Learned estimates of DFT results for possibly hypothetical materials

Task: estimate the ML-r²SCAN result for hexagonal MoAs (P-6m2, No. 187).
Answer: imaginary part of the dielectric constant due to interband transitions at 1.5 eV 15.6